Surrogate-model predictions

At the ML-predicted r²SCAN+rVV10 level, the tetragonal FePt(101)/hexagonal NaO(10-10) interface (remark: this method failed a lab check: work of separation) shows a separation work of 1.56 J m⁻².
According to ML-predicted r²SCAN+rVV10, the cubic PrMg2(100)/hexagonal Ti2InN(0001) interface has a separation work of 2.83 J m⁻².
According to ML-predicted r²SCAN+rVV10, the rhombohedral NdAlO3(10-14)/cubic HgF2(110) interface has a separation work of 2.26 J m⁻².
According to ML-predicted r²SCAN+rVV10, Im-3m Nb(100) on R-3c Cr2O3(10-11) (remark: this method failed a lab check: work of separation) has a separation work of 3.39 J m⁻².